## Ag2CdSiTeSe3 (Cm), Li on Cd's site
ML-DD-RSH-CAM results
remark: further charges may be stable
(-1/0) defect level above the top of the valence band: 0.05 eV

## hexagonal MgCd₂Se₃ (P6₃/mcm), Se monovacancy (V_Se)
ML-DD-RSH-CAM results
remark: further charges may be stable
(-1/0) defect level above the top of the valence band: 2.41 eV

## rhombohedral CuSCN (R3m), S-site Cl (Cl_S)
ML-r²SCAN with HSE06 band edges results
remark: further charges may be stable
(-1/0) defect level above the top of the valence band: 0.91 eV

## orthorhombic Ga₂Al₄O₉ (Pbam), Ga-site Ni (Ni_Ga)
ML-DD-RSH-CAM results
remark: further charges may be stable
(-1/0) defect level above the top of the valence band: 2.81 eV

## Al2SiTe (Pna21), Si vacancy
ML-HSE06 hybrid DFT results
remark: further charges may be stable
(-1/0) defect level above the top of the valence band: 0.97 eV

## InAlP2 (I-42d), Mg on Al's site
ML-r²SCAN with HSE06 band edges results
remark: further charges may be stable
(-1/0) defect level above the top of the valence band: 0.07 eV

## monoclinic ordered Ge₀.₅Si₀.₅S₂ (P2₁/c), S-site F (F_S)
ML-r²SCAN with HSE06 band edges results
remark: further charges may be stable
(-1/0) defect level above the top of the valence band: 2.05 eV

## monoclinic Ba₃Al₂As₄ (C2/c), As self-interstitial (Asᵢ)
ML-HSE06 hybrid DFT results
remark: further charges may be stable
(-1/0) defect level above the top of the valence band: 0.62 eV